# Properties predicted by machine learning for materials that may not exist (not simulated directly)

compound	method	remark	predicted gap with tail states [eV]
amorphous Si0.59Ta0.19Sr0.14Y0.08O1.92	ML-hybrid DFT (HSE06)	a learned potential made the glass	5.2